Predictions of a model fitted to DFT:

ML-r2SCAN run on Li4Ga3Ti3O12Br (P-43n, cubic) finished: electron polaron stabilization energy = 288 meV
ML-r2SCAN run on SrBOS2 (Pbcm, orthorhombic) finished: electron polaron stabilization energy = 114 meV
ML-r2SCAN run on Ba2TaN3 (Cmc21, orthorhombic) finished: electron polaron stabilization energy = 89 meV
ML-r2SCAN+rVV10 and r2SCAN run on TeSe4S4O (P4/nmm, tetragonal) finished: electron polaron stabilization energy = 16 meV
ML-r2SCAN run on CaSb6O4(PO4)4 (P-1, triclinic) finished: electron polaron stabilization energy = 253 meV
ML-r2SCAN+rVV10 and r2SCAN run on CsLaS2 (R-3m) finished: electron polaron stabilization energy = 75 meV
ML-r2SCAN run on Na4Tl3Si3O12Br (P-43n) finished: electron polaron stabilization energy = 118 meV
ML-r2SCAN run on K8TaNb7O24 (R3) finished: electron polaron stabilization energy = 271 meV
ML-r2SCAN run on ZnCdSiO4 (P-421m, tetragonal) finished: electron polaron stabilization energy = 98 meV
ML-r2SCAN+rVV10 and r2SCAN run on arsenic trisulfide (As2S3) (C2/m, monoclinic) finished: electron polaron stabilization energy = 26 meV
ML-r2SCAN run on HgMgO2 (P21/m, monoclinic) finished: electron polaron stabilization energy = 70 meV
ML-r2SCAN+rVV10 and r2SCAN run on BiCuTe2 (P3m1) finished: electron polaron stabilization energy = 2 meV
ML-r2SCAN run on C14H16N8O4Pt (P-1, triclinic) finished: electron polaron stabilization energy = 156 meV
ML-r2SCAN+U run on SrCoO2 (R-3m, rhombohedral) finished: electron polaron stabilization energy = 156 meV
ML-r2SCAN+U run on CuNiO2 (R-3m, rhombohedral) finished: electron polaron stabilization energy = 45 meV
ML-r2SCAN run on CaMgGe2O6 (C2/c, monoclinic) finished: electron polaron stabilization energy = 130 meV
ML-r2SCAN+U run on Cs2Co2Bi2Te2W2O19 (R-3) finished: electron polaron stabilization energy = 217 meV
ML-r2SCAN run on Ca2YAlS5 (Cmc21, orthorhombic) finished: electron polaron stabilization energy = 70 meV
ML-r2SCAN run on MgP4Te (P321, trigonal) finished: electron polaron stabilization energy = 10 meV
ML-r2SCAN run on Ag4GeS4 (Pnma, orthorhombic) finished: electron polaron stabilization energy = 12 meV
ML-r2SCAN run on NaLi3P4Ir4S16 (P-1) finished: electron polaron stabilization energy = 57 meV
ML-r2SCAN+rVV10 and r2SCAN run on SrLaAgS2Se (Cmcm, orthorhombic) finished: electron polaron stabilization energy = 62 meV
ML-r2SCAN+rVV10 and r2SCAN run on RbCsSe (Pnma, orthorhombic) finished: electron polaron stabilization energy = 36 meV